# Learned estimates of DFT results

ML-DD-RSH-CAM run on Ba3SrNb2O9 [P-3m1], N on O's site (remark: further charges may be stable) finished: (0/−) thermodynamic transition level above the valence band edge = 2.7 eV
ML-HSE run on GaInCu2S4 [I-42m], N-on-S substitution (NS) (remark: further charges may be stable) finished: (0/−) thermodynamic transition level above the valence band edge = 0.5 eV